an ML model of the study of adsorption in HSE06+D4 (starting from r2SCAN's structures) gives the Mg$_4$Mn (110) surface (I4/m) a CH$_3$ adsorption energy (HSE06+D4) of 0.43 eV.
ML-r2SCAN with HSE06's shift gives a-Se-Ge-S-Si (22 at.% Ge, 16 at.% S and 10 at.% Si, balance Se) (remark: a learned potential made the glass; this method failed a lab check) a predicted Tauc gap energy E$_T$ of 1.76 eV.
ML-HSE06 gives GdYGaScS$_6$ (I4$_1$/a) a clamped-ion dielectric permittivity ε(∞) of 6.45.
ML-HSE06 + spin-orbit coupling predicts that the junction between GaSb$_{0.25}$As$_{0.75}$ and Al$_{0.5625}$Ga$_{0.4375}$As$_{0.625}$Sb$_{0.375}$, pseudomorphic on InP(001) (remark: this method failed a lab check) has a valence-band offset (GaAs$_{0.75}$Sb$_{0.25}$ minus Al$_{0.5625}$Ga$_{0.4375}$As$_{0.625}$Sb$_{0.375}$) of 0.23 eV.
ML-r²SCAN predicts that Li$_2$PrAlO$_4$ (I-42m) (remark: without LO-TO splitting) has a top zone-centre optical mode of 730 cm^-1.
ML-r²SCAN gives Sc$_6$Zn$_{12}$Cu$_5$Ag$_{10}$Ru$_3$ (Cmmm) a predicted E$_{gap}$ of 0.00 eV.
ML-r2SCAN+rVV10 gives amorphous Ge24Sb26Se28Te22 (remark: a learned potential made the glass) a formation energy of -0.04 eV per atom.
ML-r²SCAN predicts that Nb$_9$In$_4$Mo$_7$Pb$_4$O$_{26}$ (Cm) has a plasma frequency ω$_p$ of 1.99 eV.
ML-HSE06 gives BaInPbH (P3m1) a predicted E$_{gap}$ of 0.43 eV.
ML-r²SCAN predicts that largely disordered CuHf on amorphous HfO2 (remark: a learned potential made the glass) has a rigid work of separation of 3.83 J m-2.
ML-r²SCAN predicts that the Au(Cr) alloy at 600 K has a ΔG$_{seg}$ (bulk → GB) of -0.10 eV.
ML-r2SCAN+rVV10 with HSE06 band edges predicts that the cubic PbS (100)/hexagonal MoTe$_2$ (0001) heterointerface, fit 2 has a valence-band offset (PbS minus MoTe$_2$) of 0.63 eV.
ML-r²SCAN gives Ca$_6$Nb$_3$Al$_2$Ga$_5$O$_{24}$ (Aem2) a valence-band hole effective mass of 5.5 m₀.
ML-r2SCAN with HSE06 band edges predicts that an Y$_5$Ge$_3$/CdTe (001) Schottky junction (remark: this method failed a lab check) has an electron injection barrier of 0.03 eV.
ML-r²SCAN gives TaVO$_4$ (Cmmm) a static relative permittivity of 43.2.
ML-r²SCAN predicts that the Zn$_2$Sn$_5$Te$_8$ (0001) surface (R-3m) has a surface energy γ of 0.04 J m-2.